compound & symmetry & functional & E_vac − E_VBM [eV] \\
\hline
MgHfN2 (01-12) surface & R-3m & ML-r²SCAN+rVV10 & 4.66 \\